# Values estimated by a neural network for materials that may not exist (not simulated directly)

With ML-r²SCAN, we obtain for LaMg2Sn2 in P4/nmm, no. 129 a room-temperature resistivity of 34.6 μΩ cm.

With ML-r²SCAN, we obtain for LaTbSi3RuC2 in P-1, no. 2 a room-temperature resistivity of 58 μΩ cm.

With ML-r²SCAN, we obtain for Zr4TaGe3P3 in I4/mmm, no. 139 a room-temperature resistivity of 25.7 μΩ cm.

Calculations on Pd2CuZn6 in P6/mmm, no. 191 with ML-r²SCAN yield a room-temperature resistivity of 9.8 μΩ cm.

Calculations on ThRh2 in P63/mmc, no. 194 with ML-GGA-PBEsol yield a room-temperature resistivity of 53 μΩ cm.

With ML-GGA-PBEsol, we obtain for N3Te4 in R-3 a room-temperature resistivity of 70 μΩ cm.

Calculations on LaNb2B6 in Cmmm with ML-r²SCAN yield a room-temperature resistivity of 19.9 μΩ cm.

With ML-r²SCAN, we obtain for Mo3Al2Si4 in P-3m1 a room-temperature resistivity of 33.3 μΩ cm.

Calculations on Ti6Si4Ni5B in Pmma, no. 51 with ML-r²SCAN yield a room-temperature resistivity of 101 μΩ cm.

Calculations on HfCrZn11 in C2/m, no. 12 with ML-r²SCAN yield a room-temperature resistivity of 36.7 μΩ cm.

With ML-r²SCAN, we obtain for TbTiIn2 in Cmcm, no. 63 a room-temperature resistivity of 66 μΩ cm.

With ML-r²SCAN, we obtain for Ba2SrMg5Zn2Pd2 in P4mm, no. 99 a room-temperature resistivity of 29.1 μΩ cm.

Calculations on Zr4Rh2N in Fd-3m, no. 227 with ML-r²SCAN yield a room-temperature resistivity of 163 μΩ cm.

Calculations on Ba3MgTl in Pmc21 with ML-PBEsol + spin-orbit coupling yield a room-temperature resistivity of 191 μΩ cm.

Calculations on Ca2InBi5 in I4/mmm, no. 139 with ML-r²SCAN yield a room-temperature resistivity of 41.8 μΩ cm.

With ML-PBEsol + spin-orbit coupling, we obtain for TiTaN in P3m1 a room-temperature resistivity of 20.7 μΩ cm.

Calculations on Sc4AsSe2 in I4/mmm, no. 139 with ML-GGA-PBEsol yield a room-temperature resistivity of 62 μΩ cm.

With ML-GGA-PBEsol, we obtain for GdCuB2 in P4/nmm, no. 129 a room-temperature resistivity of 25.0 μΩ cm.

Calculations on YSc3Si9Ni3 in P-42m, no. 111 with ML-r²SCAN yield a room-temperature resistivity of 30.9 μΩ cm.

Calculations on FeZnSb2 in Cmce, no. 64 with ML-r²SCAN yield a room-temperature resistivity of 63 μΩ cm.

With ML-GGA-PBEsol, we obtain for Np7AlPd58Au5 in I4/mmm, no. 139 a room-temperature resistivity of 40.2 μΩ cm.

With ML-PBEsol + spin-orbit coupling, we obtain for Cr4GeC2S in P-6m2, no. 187 a room-temperature resistivity of 64 μΩ cm.

With ML-r²SCAN, we obtain for V2Te3 in C2/m, no. 12 a room-temperature resistivity of 190 μΩ cm.

With ML-r²SCAN, we obtain for Mo2C in Pnnm a room-temperature resistivity of 22.5 μΩ cm.

Calculations on Sc2TiNb6C6 in I4mm with ML-r²SCAN yield a room-temperature resistivity of 39.2 μΩ cm.

With ML-r²SCAN, we obtain for Y5ScMg6 in Cmmm, no. 65 a room-temperature resistivity of 44.4 μΩ cm.

With ML-r²SCAN, we obtain for Cs4La2Al5SiAg4 in P4mm, no. 99 a room-temperature resistivity of 70 μΩ cm.

With ML-r²SCAN, we obtain for LaPtSi5 in P-4, no. 81 a room-temperature resistivity of 47 μΩ cm.

With ML-r²SCAN, we obtain for LaSc2Sm2Se in P3m1, no. 156 a room-temperature resistivity of 139 μΩ cm.

Calculations on CaPt in Cmcm, no. 63 with ML-r²SCAN yield a room-temperature resistivity of 20.1 μΩ cm.

With ML-PBEsol + spin-orbit coupling, we obtain for HfRu2 in P6222, no. 180 a room-temperature resistivity of 84 μΩ cm.

With ML-r²SCAN, we obtain for TiTaSe4 in C2/m a room-temperature resistivity of 81 μΩ cm.